# Estimates from a network trained on simulations

VRh3/ZnS (110) | ML-r2SCAN with HSE06 band edges (remark: this method failed a lab check) | electron barrier 1.3 eV
ScB12/c-BN (110) | ML-r2SCAN with HSE06 band edges (remark: this method failed a lab check) | electron barrier 2.7 eV
PtSi/GaN (10-10) | ML-r2SCAN with HSE06 band edges (remark: this method failed a lab check) | electron barrier 0.8 eV
TiIr/GaN (0001) | ML-r2SCAN with HSE06 band edges (remark: this method failed a lab check) | electron barrier 0.8 eV
Cu2Sb/AlN (000-1) | ML-r2SCAN with HSE06 band edges (remark: this method failed a lab check) | electron barrier 3.4 eV
Nb3Au/F-terminated diamond (111) | ML-r2SCAN with HSE06 band edges (remark: this method failed a lab check) | electron barrier 0.5 eV
MgCu2/CdTe (001) | ML-r2SCAN with HSE06 band edges (remark: this method failed a lab check) | electron barrier 0.1 eV
IrSi/ZnO (000-1) | ML-r2SCAN with HSE06 band edges (remark: this method failed a lab check) | electron barrier 0.2 eV
W on GaN(10-10) | ML-r2SCAN with HSE06 band edges (remark: this method failed a lab check) | electron barrier 0.8 eV
Sr5Ge3 on InP(001) | ML-r2SCAN with HSE06 band edges (remark: this method failed a lab check) | electron barrier 0.2 eV
SrTi2 on AlSb(001) | ML-r2SCAN with HSE06 band edges (remark: this method failed a lab check) | electron barrier 0.6 eV
ZrNi/c-BN (110) | ML-r2SCAN with HSE06 band edges (remark: this method failed a lab check) | electron barrier 3.1 eV
Ti2Pd on N-terminated diamond(111) | ML-r2SCAN with HSE06 band edges (remark: this method failed a lab check) | electron barrier 2.0 eV
TaIr/c-BN (110) | ML-r2SCAN with HSE06 band edges (remark: this method failed a lab check) | electron barrier 3.1 eV
TaC/InAs (110) | ML-r2SCAN with HSE06 band edges (remark: this method failed a lab check) | electron barrier -0.6 eV
TiRu/BP (001) | ML-r2SCAN with HSE06 band edges (remark: this method failed a lab check) | electron barrier 1.0 eV